These calculated values have been blurred a little, so none is exact.

Density functional theory with approximate r²SCAN puts the migration barrier (along [1 0 0]) for C migration by the interstitial mechanism in HfZrO4 (Pc, ordered ferroelectric, charge -2) at about 1.4 eV.
The value we adopt for the approximate r²SCAN migration barrier (in all three dimensions) of interstitial Co diffusion in CdTe (cadmium telluride) (charge state +1, unpaired electrons: 2) (remark: The search reached its limit of time before it had tried every likely hop, so a lower path is likelier than usual) is 0.29 eV.
Using approximate HSE, we find that the migration barrier (within the (0 0 1) plane) for migration of the Al_{Si}–V_{Si} pair in SiC (silicon carbide) (P63mc, no. 186, 4H, charge state -1, unpaired electrons: 2) is about 5.22 eV.
Within the approximate r²SCAN approximation, the migration barrier (within the (0 0 1) plane) for migration of the N_{Si}–V_{Si} pair in SiC (silicon carbide) (P63mc, no. 186, 4H, charge state -2, unpaired electrons: 1) takes the value 5.84 eV.
We consider migration of the Nb_{W}–V_{W} pair in W (tungsten), for which the approximate r²SCAN migration barrier (in all three dimensions) is about 1.74 eV.
The approximate r²SCAN prediction for the migration barrier (along [1 0 0]) of As migration by the interstitial mechanism in GeO2 (P42/mnm, rutile, charge +5) is about 1.6 eV.
What does approximate HSE give for the migration barrier (within the (0 0 1) plane) of interstitial K diffusion in La2O3 (lanthanum oxide) (P-3m1, no. 164, hexagonal, charge state +1)? 1.1 eV.
Checked the approximate r²SCAN migration barrier (in all three dimensions) for N migration by the vacancy mechanism in Sc2O3 (Ia-3, bixbyite, on O's site, paired with a vacancy of O, charge -1) and got about 2.71 eV.
